Machine-learning estimates, not calculations

Calculations on an orthorhombic LaRh(010)/hexagonal tungsten carbide (10-10) junction with surrogate r2SCAN+rVV10 yield a work of separation per unit area of 3.3 J/m^2.

With surrogate r2SCAN+rVV10, we obtain for Im-3m Nb(110) on I4/m Nb5Te4(100) a work of separation per unit area of 1.43 J/m^2.

With surrogate r2SCAN+rVV10, we obtain for a monoclinic niobium ditelluride (10-1)/trigonal Ho<sub>2</sub>O<sub>2</sub>Se(01-11) junction (remark: this method failed a lab check: work of separation) a work of separation per unit area of 0.56 J/m^2.

Calculations on a cubic FeNi<sub>3</sub>(100)/CsCl-type TbZn(100) junction with surrogate r2SCAN+rVV10 yield a work of separation per unit area of 4.35 J/m^2.

Calculations on R3m KNO3(11-20) on R-3m RbSmO2(10-14) with surrogate r2SCAN+rVV10 yield a work of separation per unit area of 0.6 J/m^2.

With surrogate r2SCAN+rVV10, we obtain for a fcc cobalt(100)/2H-AgAlO<sub>2</sub>(11-20) junction (remark: this method failed a lab check: work of separation) a work of separation per unit area of 1.62 J/m^2.

Calculations on P6/mmm BaAg5(0001) on P63/mmc AuSn(0001) with surrogate r2SCAN+rVV10 yield a work of separation per unit area of 2 J/m^2.

Calculations on Sb(0001) on NaTaO3(010) (orthorhombic perovskite structure) with surrogate r2SCAN+rVV10 (remark: this method failed a lab check: a work of adhesion's change between two substrates) yield an interface separation energy of 0.31 J/m^2.

With surrogate r2SCAN+rVV10, we obtain for a rock-salt thorium monophosphide (100)/hexagonal KSnAs(10-10) junction (remark: this method failed a lab check: work of separation) a work of separation per unit area of 0.86 J/m^2.

With surrogate r2SCAN+rVV10, we obtain for a rhombohedral RbYS<sub>2</sub>(10-14)/rhombohedral SrZrN<sub>2</sub>(10-14) junction a work of separation per unit area of 0.64 J/m^2.

With surrogate r2SCAN+rVV10, we obtain for a monoclinic niobium ditelluride (20-1)/tetragonal InGaSb<sub>2</sub>(100) [zincblende (110)] junction (remark: this method failed a lab check: work of separation) a work of separation per unit area of 0.31 J/m^2.

With surrogate r2SCAN+rVV10, we obtain for a hexagonal magnesium(10-11)/α-Ga(001) junction a work of separation per unit area of 1.46 J/m^2.

With surrogate r2SCAN+rVV10, we obtain for a fcc platinum(111)/CsCl-type HoHg(100) junction a work of separation per unit area of 4.98 J/m^2.

With surrogate r2SCAN+rVV10, we obtain for an orthorhombic CaTi<sub>2</sub>O<sub>4</sub>(010)/cubic LaPd<sub>3</sub>(111) junction a work of separation per unit area of 2.05 J/m^2.

With surrogate r2SCAN+rVV10, we obtain for a spinel cobalt(II,III) oxide (100)/orthorhombic zinc monoantimonide (100) junction a work of separation per unit area of 2.19 J/m^2.

Calculations on a cubic beryllium selenide (111)A/α-GaGeTe(0001) junction with surrogate r2SCAN+rVV10 yield a work of separation per unit area of 0.28 J/m^2.

Calculations on a titanium disilicide (001) [Fddd]/C49 zirconium disilicide (021) junction with surrogate r2SCAN+rVV10 yield a work of separation per unit area of 2.58 J/m^2.

With surrogate r2SCAN+rVV10, we obtain for a tetragonal Ta<sub>2</sub>Ni(101)/body-centered tetragonal indium(101) junction a work of separation per unit area of 3 J/m^2.

Calculations on a cubic Co<sub>2</sub>MnSi(110)/hcp osmium(10-10) junction with surrogate r2SCAN+rVV10 yield a work of separation per unit area of 4.85 J/m^2.

With surrogate r2SCAN+rVV10, we obtain for P42/mnm IrO2(101) on Pm-3m MgAu(111) a work of separation per unit area of 2.82 J/m^2.

With surrogate r2SCAN+rVV10, we obtain for a cubic YPt<sub>3</sub>(100)/cubic SrHg(111) junction a work of separation per unit area of 2.82 J/m^2.

Calculations on a cubic iron(100)/orthorhombic Sr<sub>3</sub>Sn<sub>2</sub>O<sub>7</sub>(100) junction with surrogate r2SCAN+rVV10 (remark: this method failed a lab check: work of separation) yield a work of separation per unit area of 0.55 J/m^2.

Calculations on a trigonal Ni<sub>2</sub>In<sub>3</sub>(10-10)/fcc palladium(100) junction with surrogate r2SCAN+rVV10 yield a work of separation per unit area of 3.59 J/m^2.

Calculations on P42/mnm Ti2N(111) on I41/amd Mg2NF(101) with surrogate r2SCAN+rVV10 (remark: this method failed a lab check: work of separation) yield a work of separation per unit area of 1.4 J/m^2.

With surrogate r2SCAN+rVV10, we obtain for a hexagonal scandium oxysulfide (0001)/orthorhombic potassium peroxide (111) junction a work of separation per unit area of 0.36 J/m^2.

Calculations on a bcc vanadium(110)/tetragonal AgLaOS(001) junction with surrogate r2SCAN+rVV10 (remark: this method failed a lab check: work of separation) yield a work of separation per unit area of 2.6 J/m^2.

Calculations on antimony(0001)/potassium chloride (110) (rock salt type) with surrogate r2SCAN+rVV10 (remark: this method failed a lab check: a work of adhesion's change between two substrates) yield an interface separation energy of 0.21 J/m^2.

With surrogate r2SCAN+rVV10, we obtain for a trigonal dititanium oxide (0001)/fcc copper(110) junction a work of separation per unit area of 4.1 J/m^2.

Calculations on R-3m Ba3Nb2O8(0001) on R-3m Ca2Pt3O8(0001) with surrogate r2SCAN+rVV10 yield a work of separation per unit area of 1.93 J/m^2.

Calculations on a hexagonal AuSn(0001)/trigonal GST(0001) junction with surrogate r2SCAN+rVV10 (remark: this method failed a lab check: work of separation) yield a work of separation per unit area of 0.95 J/m^2.

Calculations on tantalum(110)/potassium chloride (110) (rock salt type) with surrogate r2SCAN+rVV10 (remark: this method failed a lab check: a work of adhesion's change between two substrates) yield an interface separation energy of 0.6 J/m^2.

With surrogate r2SCAN+rVV10, we obtain for a chalcopyrite copper indium telluride (110)/cubic KHgF<sub>3</sub>(110) junction a work of separation per unit area of 0.98 J/m^2.